tin germanium lanthanum oxide glass (Sn0.83Ge0.09La0.08O1.96)
functional: ML-r²SCAN with HSE06's shift
remark: a learned potential made the glass; this method failed a lab check
estimated Tauc gap: 2.52 eV

La5Mg (space group R32)
functional: ML-DFT-PBEsol
phonon-limited resistivity at 300 K: 145 μΩ cm

monolayer Sb2Te3 on IrO2(110)
functional: ML-r²SCAN+rVV10
unrelaxed work of separation: 1.44 J/m²

hexagonal Ca3MnGa3Ge2 (space group P-62m, no. 189), Ca vacancy diffusion, path: the easiest
functional: ML-r²SCAN on a learned potential's paths
migration barrier: 1.16 eV

monoclinic SnMoO4 (space group C2/m, no. 12)
functional: ML-DFT-r2SCAN
shear modulus: 107 GPa

KTaO3–K0.5Ag0.5SbO3 heterointerface, strained to NaTa0.25Sb0.75O3 (001)
functional: an ML model of a dielectric-dependent hybrid with spin–orbit coupling
remark: this method failed a lab check
hole barrier from the first layer into the second: -0.78 eV

tetragonal Ti3Co4Al (space group P4/mmm, no. 123), (112) slab
functional: ML-DFT-r2SCAN
work function: 4.29 eV

trigonal Na2SiTeO6 (space group P-31c, no. 163), (10-11) slab, from the bulk band edges
functional: ML-DFT-r2SCAN
ionization energy: 6.70 eV

tetragonal NaCu3Hg2H6I2 (space group I-42m, no. 121)
functional: ML-r²SCAN+rVV10
shear modulus: 9.3 GPa

cubic Sc4CN3 (space group Pm-3m, no. 221), (100) slab
functional: ML-DFT-r2SCAN
surface energy: 1.36 J/m²

orthorhombic Fe3Mg2Zn2 (space group Cmmm, no. 65)
functional: ML-DFT-r2SCAN
shear modulus: 43.9 GPa

triclinic BaCa2Ge3O9 (space group P-1, no. 2), (010) slab
functional: ML-DFT-r2SCAN
ionization energy: 6.33 eV

Sb2Te3 (space group P21/m), (113) surface
functional: ML-r²SCAN+rVV10
surface energy: 0.27 J/m²

SrCaAgF5 (space group P1), (100) surface, from the bulk band edges
functional: ML-DFT-r2SCAN
ionization energy: 5.79 eV

non-crystalline Zr-W-Y (28 at.% W and 16 at.% Y, balance Zr)
functional: ML-DFT-r2SCAN
remark: a learned potential made the glass; the modulus is about 15% above a fully relaxed glass's
Young's modulus: 70 GPa

In0.625Ga0.375As0.375P0.625–AlAsP (P fraction 0.4375) heterointerface, strained to InP (001)
functional: ML-HSE06 with spin–orbit coupling
remark: this method failed a lab check
hole barrier from the first layer into the second: 0.27 eV

Ba2Mg3Ag (space group R-3m)
functional: ML-DFT-r2SCAN
plasma frequency: 3.49 eV

Sb6SeO12 (space group R-3), interstitial O
functional: ML-DFT-HSE06
remark: further charges may be stable
transition level above valence band (+1/0): 0.81 eV

1L α-In2Se3 (tetrahedral In down)/Cu (100)
functional: ML-r²SCAN+rVV10 with HSE06 band edges
remark: this method failed a lab check
electron barrier: 0.21 eV

rhombohedral BeB12N2 (space group R-3m, no. 166), (01-18) slab
functional: ML-DFT-r2SCAN
surface energy: 2.93 J/m²

rhombohedral ZnGaPS (space group R3m, no. 160), temperature: 300
functional: ML-DFT-r2SCAN
mean lattice thermal conductivity with one isotope of each element at 300 K by the Boltzmann equation in r2SCAN: 34 W/(m K)

Sn-Hf-O glass (cation ratio Sn:Hf = 54:46)
functional: ML-DFT-r2SCAN
remark: a learned potential made the glass
static dielectric constant: 16.2

InAlN (In fraction 0.125)–InAlN (In fraction 0.0625) heterointerface, strained to In0.3125Al0.6875N (10−10)
functional: ML-HSE06 with spin–orbit coupling
remark: this method failed a lab check
hole barrier from the first layer into the second: 0.10 eV

VAu2 contact on Ge (111)
functional: ML-r²SCAN with HSE06 band edges
remark: this method failed a lab check
electron barrier: 0.65 eV